Estimates for ideal, clean interfaces

- I4/mmm TiH<sub>2</sub>(101)/Fm-3m Rh<sub>2</sub>P(100) stack: ML-predicted r2SCAN+rVV10 work of separation 4.29 J/m²
- I4/mmm HfH<sub>2</sub>(101)/Pm-3m YAg(110) stack: ML-predicted r2SCAN+rVV10 work of separation 1.94 J/m²